Machine-learning estimates, not calculations

Task: estimate the surrogate r²SCAN result for N migration by the vacancy mechanism in ZnS (F-43m) (zinc-blende, on S's site, paired with a vacancy of S, charge +1).
Answer: migration barrier 1.92 eV